Estimates for ideal, clean interfaces

Compound, Functional, Remark, Work of separation [J/m2]
Cmcm ZrGe2(010) on P6/mmm NbAu2(10-11), estimated r²SCAN+rVV10, -, 3.02
MgPd (100) [Pm-3m]/SrO2 (001) [I4/mmm] interface, estimated r²SCAN+rVV10, this method failed a lab check: work of separation, 5